ML estimates for materials that may not exist (not first-principles results).

pentamagnesium digallide/6H-SiC(000-1) by ML-r2SCAN with HSE06 band edges (remark: this method failed a lab check) → Schottky barrier to the conduction band 0.95 eV
TiTe on Si(110) by ML-r2SCAN with HSE06 band edges (remark: this method failed a lab check) → Schottky barrier to the conduction band 0.37 eV
CaSi on 3C-SiC(110) by ML-r2SCAN with HSE06 band edges (remark: this method failed a lab check) → Schottky barrier to the conduction band 0.54 eV
PtSi on Ge(110) by ML-r2SCAN with HSE06 band edges (remark: this method failed a lab check) → Schottky barrier to the conduction band 0.63 eV